# Properties predicted by machine learning for known or invented materials (not first-principles results)

Calculations on monoclinic CrGa3O6 (space group C2) with ML-r²SCAN+U and HSE06 yield a largest shear piezoelectric strain coefficient of 3.37 pC/N. With ML-r²SCAN+rVV10, we obtain for rhombohedral Hf6Y4Ac2Sb3N5 (space group R3m) a product of resistivity and electron mean free path along the least favourable axis of 72 ×10⁻¹⁶ Ω m². With ML-r²SCAN+U+rVV10, we obtain for triclinic FeAl2GeI2Cl12 (space group P-1) an estimated lowest direct bandgap of 0.72 eV. Calculations on orthorhombic perovskite cesium strontium chloride with ML-r²SCAN+rVV10 shifted to the HSE06 gap yield an Abbe coefficient of 48.5.